- Mn3Sb on an a-HfO2 substrate, interfacial oxygen 7 nm⁻²: ML-r2SCAN meta-GGA (remark: a learned potential made the glass; this method failed a lab check) effective gate work function φ_m,eff 4.70 eV
- C8H10CdCl2N4 [Pc]: ML-r2SCAN+rVV10 bulk modulus K 15.7 GPa
- body-centered cubic Mo, isolated Cu solute atom: ML-r2SCAN meta-GGA ΔH_sol (elemental solute reference) 1.12 eV
- orthorhombic Mg2Ga4Ge5O18 [Cccm], at 300 kelvin: ML-r2SCAN meta-GGA lattice thermal conductivity without isotope scattering 5.7 W m⁻¹ K⁻¹